{"formula": "calcium tin oxide Ca6Sn2O", "sg": "#164", "case": "(10-11) slab", "xc": "ML-DFT-r2SCAN", "surface energy [J m⁻²]": 0.72}
{"formula": "GaSb/AlAs1−xPx (x = 0.375) heterojunction on In0.25Ga0.75Sb(001)", "xc": "ML-HSE06 with spin–orbit coupling", "remark": "this method failed a lab check", "CBM of AlAs0.625P0.375 relative to GaSb [eV]": -0.31}
{"formula": "Ti12Zn10MoC", "sg": "Ibam", "xc": "ML-r2SCAN, quasi-harmonic to first order", "mean linear thermal expansion coefficient at 300 K from r2SCAN [ppm/°C]": 9.8}
{"formula": "Ge2O7Sc2(100)", "sg": "#2", "xc": "ML-DFT-r2SCAN", "ionization potential (IP) [eV]": 7.63}
{"formula": "crystalline Sc3Zr/a-Al2O3 gate stack", "xc": "ML-DFT-r2SCAN", "remark": "a learned potential made the glass", "work of separation W_sep without relaxation [J m⁻²]": 4.60}
{"formula": "1L MoS2/ZrN(100)", "xc": "ML-r2SCAN+rVV10 with HSE06 band edges", "remark": "this method failed a lab check", "Schottky barrier Φ_n [eV]": 0.23}
{"formula": "Ba3O2P2S6", "sg": "#164", "xc": "ML-DFT-r2SCAN", "E_f [eV atom⁻¹]": -1.87}
{"formula": "amorphous SiO2/HfO2 gate stack with 50% Cs–50% U oxide dipole layer", "xc": "ML-DFT-r2SCAN", "remark": "a learned potential made the glass; this method failed a lab check; the HfO2 is largely crystalline", "ΔVt [V]": -0.859}
{"formula": "InxGa1−xSb (x = 0.25)/In0.3125Ga0.6875As0.3125Sb0.6875 heterojunction on MgS0.8125Se0.1875(110)", "xc": "ML-HSE06 with spin–orbit coupling", "remark": "this method failed a lab check", "VBM of In0.25Ga0.75Sb relative to In0.3125Ga0.6875As0.3125Sb0.6875 [eV]": 0.25}
{"formula": "F2Fe2O5Sr3(001)", "sg": "#139", "case": "from the bulk band edges", "xc": "ML-DFT-HSE06", "ionization potential (IP) [eV]": 4.66}
{"formula": "As2Ge2Y(10-14)", "sg": "#166", "xc": "ML-DFT-r2SCAN", "surface energy [J m⁻²]": 0.40}
{"formula": "orthorhombic LaO3Rh", "xc": "ML-DFT-r2SCAN", "average linear thermal expansion coefficient at 300 K [ppm/°C]": 7.0}